At the ML-r2SCAN+U and HSE06 level, C10H15AuClOP (space group P-1, triclinic) shows an optical permittivity ε_opt of 2.9. According to ML-hybrid DFT (HSE06), an O self-interstitial in KLiV2O6 (space group C2/c, monoclinic) (remark: further charges may be stable) has an acceptor ionization energy (0/-1) of 3.2 eV. At the ML-hybrid DFT (HSE06) level, copper(II) chloride (space group I-42d, tetragonal) shows a predicted E_g of 2.6 eV. At the ML-DFT (r2SCAN) level, MoMg deposited on amorphous Al2O3 (remark: a learned potential made the glass) shows an unrelaxed work of adhesion of 1.7 J/m². At the ML-r2SCAN+rVV10 level, an Y4RhMgSe4(001) slab (space group I4/m, tetragonal) shows a vacuum work function of 3.1 eV. At the ML-r2SCAN with HSE06 band edges level, the AlGaN2(10-10)/PdCu interface (remark: this method failed a lab check) shows a Schottky barrier to the conduction band of 2.3 eV. According to ML-r2SCAN+D3, non-crystalline As14Se6Te80 (remark: a learned potential made the glass) has a formation energy of 0.1 eV atom⁻¹. At the ML-r2SCAN+rVV10 level, LaN(100) with a LaCd(100) overlayer, lattice match 2 (remark: this method failed a lab check) shows a work of separation W_sep of 1.5 J/m². At the ML-r2SCAN with hybrid band edges level, a film of amorphous Si0.8P0.2O2.1 on Ge (remark: a learned potential made the glass; this method failed a lab check) shows an electron barrier height of 4.4 eV. At the ML-DFT (r2SCAN) level, a Ta2Cu3(110) slab (space group Pmm2, orthorhombic) shows a vacuum work function of 4.6 eV. At the ML-hybrid DFT (HSE06) level, a Te self-interstitial in K2USnTe4 (space group P2/m, monoclinic) (remark: further charges may be stable) shows a (+1/0) defect level above the top of the valence band of 0.2 eV. At the ML-r2SCAN+rVV10 level, a CsCu2IBrCl(100) slab (space group P2_1/m, monoclinic) shows a surface energy per unit area of 0.2 J/m².